Estimates, from a fitted model

For each compound: ML-estimated total thermal conductivity [W m⁻¹ K⁻¹]; ML-estimated enthalpy of formation from the elements [eV/atom]; ML-estimated volume per atom [Å³]
Li0.35Zn0.03Co0.97O2 | 5.9 -1.37 10.01
Ta2CoS6 | 7.7 -0.96 18.97
RbMgBr3 | 0.72 -1.96 30.7
NaGa2AgSe4 | 0.87 -0.75 25.2
PbZr0.06Ti0.94O3 | 2.20 -2.54 12.93
Tl3AsSe0.6O2.4 | 0.57 -0.86 22.4
Nb13Hf2Ba8 | 4.22 0.11 27.9
Ca2As3SeRh3S10 | 1.49 -0.78 21.0
SnCrTe3 [R-3] | 1.22 -0.31 28.9
WSr4O7 | 1.87 -2.99 14.88
Na2DyYF8 [I41/a] | 3.46 -3.99 12.92
Cd0.99Be0.01S | 10.0 -0.78 24.8
CoSbSBr2 [Cmcm] | 1.11 -0.51 24.8
Ce3BiP | 1.55 -1.17 29.0
Fe4NiSb12 | 2.54 -0.11 21.3
RbMn3As2 [Pnma] | 3.42 -0.49 22.8
BiCuSeAs | 1.32 -0.17 23.8
Zn0.39Be0.61Se | 9.7 -0.90 19.04
CrK4As2S8 | 1.03 -0.90 26.8
Bi2Cs3F9 | 0.57 -2.67 20.8
Sr3ZrBi5 | 6.7 -0.83 32.2
Rb3Ag8S6 | 0.400 -0.50 23.3
VTaTe3 | 1.87 -0.49 24.8
ZnRuSeO | 3.98 -0.84 15.72